Please note that all values here are machine-learned estimates of the indicated method's results, not actual calculations or measurements. Some random noise has been added.

For the interface between Au(001) and Pd2Si(0001) (Fe2P structure) containing 5.5e14 F atoms per square centimetre (remark: not checked against measurements), ML-r2SCAN gives the interfacial work of separation as about 0.93 J/m².
Result for Ag(111) on α-MoB-type WB(112) with an amount of F equivalent to 0.88 ML where the two meet (remark: not checked against measurements), ML-r2SCAN level, impurity-modified work of separation: 0.6 J/m2.
At the ML-r2SCAN level, the work of separation (relaxed separated slabs minus the joined interface, per unit area, with the impurity on its preferred side) for Re(0001) in contact with La2SiO5(-101) (X1 oxyorthosilicate structure) across an interface containing C at a coverage of 1/4 ML (remark: not checked against measurements) is about 0.92 J/m2.
With ML-r2SCAN, the work of separation (relaxed, with the impurity staying on whichever surface gives the lower energy) for Au(111)/Ti-ended Ti2SC(0001) (211 MAX structure) with N at an areal density of 6.5 nm^-2 between film and substrate (remark: not checked against measurements) is about 1.00 J/m².
